Machine-learning estimates, not calculations

cubic SiC2N4(110)/cubic HfO2(111) stack | ML-estimated r²SCAN+rVV10 | work of separation: 0.44 J/m²
TaN(10-10) [P-62m]/rhombohedral Pd20Te7(11-20) stack | ML-estimated r²SCAN+rVV10 | work of separation: 3.22 J/m²
Hf(0001) on WSi-ended W5Si3(110) (W5Si3 structure) | ML-estimated r²SCAN+rVV10 (remark: this method has passed no lab check, and failed one on pairs that react) | work of separation: 4.4 J/m²
cubic YZn(111)/hexagonal SrCuAs(0001) stack | ML-estimated r²SCAN+rVV10 (remark: this method failed a lab check: work of separation) | work of separation: 1.76 J/m²
trigonal SnS2(0001)/rhombohedral RbIO3(11-20) stack | ML-estimated r²SCAN+rVV10 | work of separation: 0.24 J/m²
δ-ZnCl2(100)/tetragonal KrF2(101) stack | ML-estimated r²SCAN+rVV10 | work of separation: 0.22 J/m²
bcc V(100)/trigonal Ag2F(01-11) stack | ML-estimated r²SCAN+rVV10 | work of separation: 3.12 J/m²
tetragonal Zr3Te(110)/tetragonal TiAl3(001) stack | ML-estimated r²SCAN+rVV10 | work of separation: 3.68 J/m²
Fd-3m LaNi2(100) on Ibam Ti6Ge5(010) | ML-estimated r²SCAN+rVV10 | work of separation: 2.82 J/m²
F-43m InP(111)B on P63mc CdS(0001)A | ML-estimated r²SCAN+rVV10 | work of separation: 2.02 J/m²
tetragonal CdSnAs2(100)/tetragonal InGaAs2(100) [zincblende (110)] stack | ML-estimated r²SCAN+rVV10 | work of separation: 0.82 J/m²
tetragonal K2PdCl4(001)/cubic K2PdCl6(100) stack | ML-estimated r²SCAN+rVV10 | work of separation: 0.64 J/m²